According to ML-r²SCAN, MgGa₂S₄ (magnesium thiogallate) [I4̄] has an incompressibility of 44 GPa. At the ML-r²SCAN level, Nb2AlAg6O9 [Pmma] shows an incompressibility of 135 GPa.